Estimates, from a fitted model

For each compound: ML-estimated volume per atom [Å³]; ML-estimated polycrystalline shear modulus [gigapascals]; ML-estimated Young's modulus [GPa]
FeBr = 22.2, 11, 31
CrAl2Cl8 = 26.6, 6.5, 17
Cs$_2$CrBr$_4$ = 37.8, 6.0, 16
monoclinic Ba$_2$Mn$_2$ClF$_7$ [#11] = 16.68, 25, 60
NaGaS$_2$ = 22.3, 15, 39
ReH$_9$Ti$_4$PN$_3$ = 8.78, 57, 140
Gd$_3$CrO$_6$ = 13.40, 72, 180
AsBrNCl = 25.2, 5.7, 15
La5Ag3O9 = 17.80, 36, 100
Ho3Ni4Ge4 = 16.58, 60, 150
BeNiO$_7$P$_2$ = 10.79, 57, 140
cubic Ca$_{12}$In$_{14}$O$_{33}$ [#220] = 13.77, 53, 140
Yb0.96Ba0.04CdCu4 = 15.46, 39, 110
Sc2Al0.2Ga0.8B2Rh5 = 13.08, 100, 250
orthorhombic Rb$_2$MnInF$_7$ [#74] = 16.50, 24, 61
CsZr6CdI14 = 35.9, 11, 28
Zn0.16Ag0.84InSe2 = 26.4, 15, 41
LaZn$_2$H$_7$ = 10.23, 31, 77
EuRh = 21.8, 27, 71
BaPb0.0113Zn0.2717Nb0.567Ti0.15O3 = 13.59, 70, 180
monoclinic RbVP$_2$S$_7$ [#5] = 23.9, 10, 27
Ga$_2$Fe = 13.72, 63, 160
monoclinic CsSc(SeO$_4$)$_2$ [#12] = 16.94, 19, 47
Na2H6PtS4C4O3 = 15.09, 7.2, 18
Ag$_2$CuS$_2$Cl$_4$Hg$_2$ = 23.5, 11, 29
rhombohedral Ca$_3$CdPtSe$_6$ [#167] = 24.3, 22, 59
Ba$_2$Zr$_{10}$Re$_6$Te$_{27}$ = 28.4, 24, 58
MgH$_4$Ba$_4$I$_2$N$_2$ = 23.9, 15, 39
YInSi2O7 = 12.24, 64, 180
Cs$_2$AgSb = 41.0, 6.3, 17
NaGaPO$_4$F = 10.88, 54, 130
Tl$_6$V$_3$BiS$_{18}$ = 25.1, 11, 28